Surrogate-model predictions

Formula; Method; Remark; Work of separation [J/m²]
I4/mcm TiSb₂(112) on a P-3m1 PtTe₂(0001) substrate; ML-r2SCAN+rVV10; -; 0.72
I4₁md NbAs(001) on a Cmc2₁ Bi₂SiO₅(100) substrate; ML-r2SCAN+rVV10; this method failed a lab check: work of separation; 3.49
P63/mmc Ho(0001) on R-3m RbHoS2(11-20); ML-r2SCAN+rVV10; this method failed a lab check: work of separation; 1.35
Fm-3m HfO₂(110) on a C2/m BaBiO₃(111) substrate; ML-r2SCAN+rVV10; -; 2.1
P6₃mc CdBr₂(0001) [4H polytype] on a F-43m ZnS(111)A substrate; ML-r2SCAN+rVV10; -; 0.23
Pm-3n V₃Sn(110) on a Pm-3n V₃Sb(110) substrate; ML-r2SCAN+rVV10; -; 6.87
P2₁/c MoO₂(100) on a Fddd TiSi₂(001) substrate; ML-r2SCAN+rVV10; -; 2.39
Pm-3m LuPd(100) on Pm-3m TmAu(100); ML-r2SCAN+rVV10; -; 3.67
Cmcm ZrGe₂(010) on a Cmc2₁ K₂Se₃(010) substrate; ML-r2SCAN+rVV10; this method failed a lab check: work of separation; 1.89
Cmcm Fe3Al2Si4(001) on C2/m Ni3Sn4(100); ML-r2SCAN+rVV10; -; 3.02
Fdd2 Y₃Ge₅(001) on a P6₃/mmc Al₅C₃N(0001) substrate; ML-r2SCAN+rVV10; this method failed a lab check: work of separation; 0.92
interface between Zr(0001) and Li₂O(110); ML-r2SCAN+rVV10; this method failed a lab check: a work of adhesion's change between two substrates; 1.74